Machine-learning estimates, not calculations

At the ML-estimated r²SCAN+rVV10 level, SiC2N4(110) [Pn-3m] with a TmIn3(110) [Pm-3m] overlayer (remark: this method failed a lab check: work of separation) shows an ideal work of separation of 1.27 J m-2.
At the ML-estimated r²SCAN+rVV10 level, La(111) on MoC(10−10) (tungsten carbide structure) (remark: this method has passed no lab check, and failed one on pairs that react) shows an ideal work of separation of 3.68 J m-2.
At the ML-estimated r²SCAN+rVV10 level, BeF2(10-11) [P3121] with a LiBr(110) [Fm-3m] overlayer shows an ideal work of separation of 0.59 J m-2.
According to ML-estimated r²SCAN+rVV10, TiS3(001) [P21/m] with a ZrH2(101) [I4/mmm] overlayer (remark: this method failed a lab check: work of separation) has an ideal work of separation of 2.05 J m-2.
At the ML-estimated r²SCAN+rVV10 level, I4/mmm WSi2(110) on Im-3m Na(111) shows an ideal work of separation of 1.36 J m-2.
At the ML-estimated r²SCAN+rVV10 level, Zn(10-10) [P63/mmc] with a Ta5Ge3(110) [I4/mcm] overlayer shows an ideal work of separation of 3.19 J m-2.
According to ML-estimated r²SCAN+rVV10, VTc(110) [Pm-3m] with a V3B2(100) [P4/mbm] overlayer has an ideal work of separation of 5.56 J m-2.
According to ML-estimated r²SCAN+rVV10, ScVO4(101) [I41/amd] with a Ta(110) [Im-3m] overlayer (remark: this method failed a lab check: work of separation) has an ideal work of separation of 2.57 J m-2.
At the ML-estimated r²SCAN+rVV10 level, SrO2(001) [I4/mmm] with a LaBO3(101) [Pnma] overlayer shows an ideal work of separation of 0.62 J m-2.
At the ML-estimated r²SCAN+rVV10 level, MoS2(0001) [R3m] with a SrZn2As2(0001) [P-3m1] overlayer shows an ideal work of separation of 0.36 J m-2.
At the ML-estimated r²SCAN+rVV10 level, Y(0001) bonded to LiCl(110) (remark: this method failed a lab check: a work of adhesion's change between two substrates) shows an ideal work of separation of 0.73 J m-2.
At the ML-estimated r²SCAN+rVV10 level, Im-3m Na(111) on Fd-3m LaNi2(111) shows an ideal work of separation of 0.91 J m-2.